a-Ge$_{37}$Sb$_{36}$Te$_{27}$ (at.%) | ML-r2SCAN+rVV10 (remark: a learned potential made the glass) | density 5.74 g/cm³
a-(ZrO$_2$)$_{0.93}$(SrO)$_{0.07}$ | ML-r2SCAN+rVV10 (remark: a learned potential made the glass) | density 5.40 g/cm³
a-Mg$_{0.54}$Hf$_{0.43}$La$_{0.03}$O$_{0.578}$N$_{0.578}$ | ML-r2SCAN+rVV10 (remark: a learned potential made the glass) | density 6.65 g/cm³
amorphous Ni60Co33B7 | ML-r²SCAN (remark: a learned potential made the glass) | density 8.78 g/cm³
Zr$_{58}$Nb$_{21}$B$_{21}$ metallic glass (at.%) | ML-r²SCAN (remark: a learned potential made the glass) | density 6.65 g/cm³
a-ZrO$_2$–HfO$_2$ (97 mol% ZrO$_2$, 3 mol% HfO$_2$) | ML-r2SCAN+rVV10 (remark: a learned potential made the glass) | density 5.65 g/cm³
a-Fe$_{51}$Si$_{15}$B$_{34}$ (at.%) | ML-r²SCAN (remark: a learned potential made the glass) | density 6.37 g/cm³
a-Ge$_{28}$Si$_{25}$S$_{47}$ (at.%) | ML-r2SCAN+rVV10 (remark: a learned potential made the glass) | density 2.78 g/cm³
a-(SiO$_2$)$_{0.744}$(Al$_2$O$_3$)$_{0.111}$(HfO$_2$)$_{0.144}$ | ML-r2SCAN+rVV10 (remark: a learned potential made the glass) | density 3.15 g/cm³
a-Ge$_{80}$Sb$_6$Se$_{14}$ (at.%) | ML-r2SCAN+rVV10 (remark: a learned potential made the glass) | density 5.23 g/cm³
a-(ZrO$_2$)$_{0.567}$(SiO$_2$)$_{0.203}$(SrO)$_{0.16}$(Li$_2$O)$_{0.07}$ | ML-r2SCAN+rVV10 (remark: a learned potential made the glass) | density 4.43 g/cm³
a-(HfO$_2$)$_{0.699}$(Al$_2$O$_3$)$_{0.227}$(TiO$_2$)$_{0.074}$ | ML-r2SCAN+rVV10 (remark: a learned potential made the glass) | density 7.28 g/cm³